These calculated values have been blurred a little, so none is exact.

In this work, the segregation energy (from the interior of In0.5Al0.5P) for interstitial H at the In0.5Al0.5P/In0.5Ga0.5P(001) interface (areal density 1.55 × 10¹⁴ cm⁻²) at the approximate hybrid DFT (HSE06) level is -0.1 eV.
The approximate DFT (r2SCAN) result for the upper bound on the migration barrier (in all three dimensions) of vanadium migration by the interstitial mechanism in AlN (P63mc, wurtzite, charge +2, unpaired electrons: 3) (remark: r2SCAN's barrier changed by +0.47 eV from the smaller supercell to the larger, so it may not be converged in the cell's size) is about 2.7 eV.
Using approximate DFT (r2SCAN), we find that the segregation energy (from the interior of In0.5Ga0.5P) for oxygen substituted for arsenic or phosphorus at the interface between In0.5Ga0.5P and the GaAs(001) substrate (areal density 0.78 × 10¹⁴ cm⁻²) is about 0.00 eV.
For Te-doped hcp-Co at 550 K, we find the approximate DFT (r2SCAN) free energy of segregation to grain boundaries to be about -0.47 eV.
For the segregation energy from the bulk of B for Si in plane 4 (site 1, with 4 Si as neighbours) at a contact of amorphous Ti0.50Si0.50 on Si, sample 23, approximate HSE06 (Ansatz, unrelaxed) yields -0.51 eV.
As for manganese in platinum at 700 K, the segregation energy at the deepest site with approximate DFT (r2SCAN) comes out at about 0.1 eV.
System: Ge on Ga's site next to interstitial N in wurtzite GaN (P63mc); functional: approximate hybrid DFT (HSE06); binding energy (positive if they attract) (between neutral defects): 1.15 eV.
Note that the approximate DFT (r2SCAN) vacancy formation energy for vacancy-mediated vanadium diffusion on the Nb sublattice in bcc niobium metal (Im-3m, No. 229) is 2.83 eV.
The approximate DFT (r2SCAN) data give the migration barrier (in all three dimensions) for migration of the Cr_Nb–V_Nb pair in bcc niobium metal (Im-3m, No. 229) as 0.77 eV.
Applied to the Ga_Zr–C_O center in monoclinic zirconium oxide (P2_1/c, No. 14), approximate hybrid DFT (HSE06) gives the binding energy (positive if they attract) (between neutral defects) as 3.93 eV.
Property: valence offset (film less substrate); system: the orthorhombic InOF(011)/tetragonal Na2HgO2(001) interface; approximate r2SCAN+rVV10 with HSE06 band edges value: about -1.23 eV.
The approximate PBE0 data give the binding energy (positive if they attract) (Ga_Al(0) + v_Al(-2) → Ga_Al–v_Al(-2)) for the V_Al–Ga_Al center in α-aluminium oxide (R-3c, No. 167) (remark: Ga_Al–v_Al can rearrange into a lower defect; v_Al can rearrange into a lower defect) as about 0.2 eV.
